According to ML-DFT-HSE06, Ni2UO2(PO4)2 (C2/m) has a predicted energy band gap of 3.46 eV.

According to ML-DFT-HSE06, Ba2Pb2CuFeO6 (Pmc21) has a predicted energy band gap of 2.29 eV.

At the ML-DFT-HSE06 level, Sr2Ca4Fe3F18 (P3) shows a predicted energy band gap of 4.02 eV.

According to ML-DFT-HSE06, DyNbO4 (C2/c) (remark: 4f levels left out) has a predicted energy band gap of 5.26 eV.

According to ML-DFT-HSE06, K12Na4Ta9MnSb4O42 (C2/c) has a predicted energy band gap of 2.93 eV.

At the ML-DFT-HSE06 level, RbNaSiS3 (P-1) shows a predicted energy band gap of 4.11 eV.

At the ML-DFT-HSE06 level, AuInSe2 (Cc) shows a predicted energy band gap of 1.98 eV.

According to ML-DFT-HSE06, Sr4BiPO (I4mm) has a predicted energy band gap of 1.62 eV.